ML estimates for possibly hypothetical materials (not simulated directly)

crystal	symmetry	system	functional	remark	result
Mg₁₅AgS₁₆	I4/mmm	S-on-Mg antisite (S_Mg)	ML-HSE	further charges may be stable	charge-state transition level (0/-) referenced to the VBM 1.16 eV
HgI₂	P4₂/nmc	-	ML-DD-r²SCANH with spin-orbit coupling	-	predicted electronic band gap 2.25 eV